| compound | method | maximum shear piezoelectric coefficient d [pC/N] |
|---|---|---|
| half-Heusler BiGdPd | ML-r2SCAN and HSE06 | 5.1 |